* Rh(111) on ZnGa2O4(001) (spinel structure): ML-r2SCAN+rVV10 with HSE06 band edges electron barrier height 1.4 eV